Values estimated by a neural network for known or invented materials.

[ML-r2SCAN on a learned potential's paths] CuMg3PtY3Zn in P-6, Zn vacancy diffusion, path: the easiest: migration energy barrier = 1.3 eV
[ML-r2SCAN+rVV10] bcc Nb (100) grown on cubic GaAs (110) (remark: this method failed a lab check): work of separation per unit area = 2.8 J/m2
[ML-HSE06 with spin–orbit coupling] In0.25Ga0.75As0.3125Sb0.6875/GaSb heterojunction (substrate: InAs0.6875P0.3125(001)) (remark: this method failed a lab check): electron barrier from In0.25Ga0.75As0.3125Sb0.6875 into GaSb = 0.4 eV
[ML-r2SCAN] Y4PdGa in C2/c: formation energy = -0.5 eV atom⁻¹
[ML-HSE06 with spin–orbit coupling] Al0.0625Ga0.9375N/Mg0.0625Cd0.0625Zn0.875O heterojunction (substrate: GaN(0001)) (remark: this method failed a lab check): electron barrier from Al0.0625Ga0.9375N into Mg0.0625Cd0.0625Zn0.875O = -0.5 eV
[ML-r2SCAN+rVV10] Tl3SbS3 in P213: formation energy = -0.4 eV atom⁻¹
[ML-r2SCAN] V4PbO9 (vanadium lead oxide) in P-3, (2-1-12) facet: surface energy = 0.5 J/m2
[ML-HSE06] C9H9BN6O3 in P21: predicted energy band gap = 4.3 eV
[ML-r2SCAN+rVV10] amorphous Mo42Bi32Sn14Al12 oxide (remark: a learned potential made the glass): energy of formation = -2.1 eV atom⁻¹
[ML-HSE06] Ni7CuF12 (nickel copper fluoride) in R-3: predicted energy band gap = 1.5 eV
[ML-r2SCAN] Al6Er2OsPd2Rh in I4mm: plasma frequency = 4.1 eV
[ML-r2SCAN] La7Ru3Rh3Au2 intermetallic in Pmmn: predicted energy band gap = 0.0 eV
[ML-r2SCAN+rVV10] Sb15Ge17As8Te60 glass (remark: a learned potential made the glass): modulus of elasticity = 21 GPa
[ML-r2SCAN] Sn7MnAl24 intermetallic in P4mm: formation energy = 0.1 eV atom⁻¹
[ML-r2SCAN] C13H11ClO3 in Pmm2: high-frequency dielectric constant = 2.9
[ML-PBEsol] Sr3La3Co2B4C4 in C2: bulk modulus = 67 GPa
[ML-r2SCAN+rVV10 with HSE06 band edges] cubic ZrC (100)/orthorhombic AlGaN2 (110) [wurtzite (10-10)] interface, coincidence cell 2 (remark: this method failed a lab check): electron injection barrier = 2.1 eV
[ML-r2SCAN] AlCuSnTe4Zn in P21: formation energy = -0.4 eV atom⁻¹
[ML-r2SCAN] 92.3Y2O3–7.7BaO glass (mol%) (remark: a learned potential made the glass): ε_s = 18
[ML-r2SCAN] RuRh2Si4 in I4122, (100) surface: work function Φ = 4.7 eV
[ML-r2SCAN+rVV10 with HSE06 band edges] Co (0001) on top of Na2O (110) (antifluorite structure): electron injection barrier = 0.6 eV
[ML-r2SCAN+U] Ca2Cl2NiO10Te4 in P-1: predicted energy band gap = 3.6 eV
[ML-r2SCAN] Au3Be2Fe11Si2 in P4/mnc, neutral V(Fe), Fe-rich: formation energy E_f = 1.1 eV
[ML-r2SCAN+rVV10] As4Be2SiSn in P1, temperature: 300: Tr(κ_L)/3 of the isotopically pure material at 300 K (BTE, r2SCAN functional) = 34 W/m·K